These calculated values have been blurred a little, so none is exact

{"compound": "ferroelectric orthorhombic HfO2", "system": "V_O-V_O pair", "method": "approximate HSE06", "binding energy (positive if they attract) (v_O(0) + v_O(0) → v_O–v_O(0)) [eV]": 0.21}
{"compound": "wurtzite GaN", "system": "substitutional Ge on the Ga site with a single N interstitial as its nearest neighbour", "method": "approximate HSE06", "binding energy evaluated at mid-gap [eV]": 0.01}